# Properties predicted by machine learning for materials that may not exist (not calculations)

N14H9O10S2Yb (space group P-1, triclinic); ML-r2SCAN+rVV10 shifted to the HSE06 gap; real refractive index (589 nm): 1.65